ML estimates for real and hypothetical materials:

Calculations on a neutral S vacancy in MnInAlS4 (I-4) (S-rich) with ML-r2SCAN+rVV10 yield a formation energy E_f of 2.8 eV.
With ML-DFT (PBEsol), we obtain for a neutral Ni vacancy (V(Ni)) in CeNi2Sn2 (I4/mmm, No. 139) (in the nickel-rich limit) a formation energy E_f of 0.7 eV.
With ML-DFT (r2SCAN), we obtain for a neutral N vacancy (V(N)) in TaNTe (R-3m, No. 166) (in the nitrogen-rich limit) a formation energy E_f of 3.1 eV.
With ML-DFT (r2SCAN), we obtain for a neutral Zr vacancy in Zr3Se (P42/n) (Zr-rich) a formation energy E_f of 1.9 eV.
Calculations on a neutral Ge vacancy (V(Ge)) in LiGe (P-6m2, No. 187) (in the germanium-rich limit) with ML-DFT (r2SCAN) yield a formation energy E_f of 0.6 eV.
With ML-r2SCAN+rVV10, we obtain for a neutral S vacancy (V(S)) in wurtz-stannite Ag2ZnSiS4 (in the sulfur-rich limit) a formation energy E_f of 2.4 eV.
With ML-DFT (r2SCAN), we obtain for a neutral Hf vacancy in HfAs (I41md) (Hf-rich) a formation energy E_f of 2.2 eV.
Calculations on a neutral Cs vacancy in Cs4TeAu6S5 (P21/c) (Cs-rich) with ML-r2SCAN+rVV10 yield a formation energy E_f of 3.9 eV.
With ML-DFT (r2SCAN), we obtain for a neutral Ce vacancy (V(Ce)) in Ce2Mo2C3 (C2/m, No. 12) (in the cerium-rich limit) a formation energy E_f of 3.9 eV.
With ML-r2SCAN+rVV10, we obtain for a neutral Cs vacancy (V(Cs)) in Cs2HgGeTe4 (I-4, No. 82) (in the cesium-rich limit) a formation energy E_f of 3.2 eV.
With ML-DFT (r2SCAN), we obtain for a neutral O vacancy (V(O)) in Ca2Zr7O16 (R-3, No. 148) (in the oxygen-rich limit) a formation energy E_f of 6.2 eV.
Calculations on a neutral N vacancy (V(N)) in Sc2Hf6N9 (P-31m, No. 162) (in the nitrogen-rich limit) with ML-DFT (r2SCAN) yield a formation energy E_f of 4.1 eV.
Calculations on a neutral Li vacancy (V(Li)) in Li2TlSb (Fm-3m, No. 225) (in the lithium-rich limit) with ML-DFT (r2SCAN) yield a formation energy E_f of 1.0 eV.
Calculations on a neutral Au vacancy (V(Au)) in Ba2AuIn5 (Cmcm, No. 63) (in the gold-rich limit) with ML-DFT (r2SCAN) yield a formation energy E_f of 1.4 eV.
With ML-DFT (r2SCAN), we obtain for a neutral O vacancy (V(O)) in RbBa7Sc4Nb4O24 (P-4m2, No. 115) (in the oxygen-rich limit) a formation energy E_f of 0.1 eV.
With ML-DFT (r2SCAN), we obtain for a neutral O vacancy (V(O)) in LaPtNbO6 (Pna21, No. 33) (in the oxygen-rich limit) a formation energy E_f of 2.6 eV.
Calculations on a neutral S vacancy (V(S)) in K2SO3 (P-3m1, No. 164) (in the sulfur-rich limit) with ML-DFT (r2SCAN) yield a formation energy E_f of 3.9 eV.
With ML-DFT (r2SCAN), we obtain for a neutral O vacancy in ZnIn2O4 (Fd-3m) (O-rich) a formation energy E_f of 4.3 eV.
With ML-DFT (r2SCAN), we obtain for a neutral O vacancy (V(O)) in Be2GeON2 (Cmc21, No. 36) (in the oxygen-rich limit) a formation energy E_f of 5.4 eV.
With ML-DFT (r2SCAN), we obtain for a neutral N vacancy (V(N)) in BaMo3N6 (P-62m, No. 189) (in the nitrogen-rich limit) a formation energy E_f of 0.0 eV.
Calculations on a neutral Sr vacancy in Sr3Cu4Ga4 (Immm) (Sr-rich) with ML-DFT (r2SCAN) yield a formation energy E_f of 2.7 eV.
With ML-DFT (r2SCAN), we obtain for a neutral Y vacancy in YAl3O6 (Ia-3) (Y-rich) a formation energy E_f of 13.4 eV.
With ML-r2SCAN+rVV10, we obtain for a neutral S vacancy (V(S)) in La4TeS3 (P63/mmc, No. 194) (in the sulfur-rich limit) a formation energy E_f of 5.3 eV.
With ML-DFT (r2SCAN), we obtain for a neutral Se vacancy (V(Se)) in Al2Se5 (C2/m, No. 12) (in the selenium-rich limit) a formation energy E_f of 1.2 eV.
Calculations on a neutral S vacancy in Ga2BAsS2 (P3m1) (S-rich) with ML-r2SCAN+rVV10 yield a formation energy E_f of 3.7 eV.
Calculations on a neutral Mg vacancy in SrMgNiF6 (P-31c) (Mg-rich) with ML-r2SCAN+U yield a formation energy E_f of 11.9 eV.
Calculations on a neutral Be vacancy (V(Be)) in BeZr4(SbO4)6 (R-3, No. 148) (in the beryllium-rich limit) with ML-DFT (r2SCAN) yield a formation energy E_f of 9.5 eV.
With ML-DFT (r2SCAN), we obtain for a neutral Br vacancy in Co2BrSi2 (Cmmm) (Br-rich) a formation energy E_f of 1.9 eV.
With ML-DFT (r2SCAN), we obtain for a neutral O vacancy in Ba3Sc2TeO9 (P63mc) (O-rich) a formation energy E_f of 3.3 eV.
Calculations on a neutral Fe vacancy (V(Fe)) in FeNiGa (P3m1, No. 156) (in the iron-rich limit) with ML-DFT (r2SCAN) yield a formation energy E_f of 0.4 eV.
With ML-r2SCAN+U, we obtain for a neutral W vacancy (V(W)) in WMo31O48 (R3, No. 146) (in the tungsten-rich limit) a formation energy E_f of 3.5 eV.
Calculations on a neutral Cl vacancy (V(Cl)) in AuIn2S3Cl (R-3m, No. 166) (in the chlorine-rich limit) with ML-r2SCAN+rVV10 yield a formation energy E_f of 2.5 eV.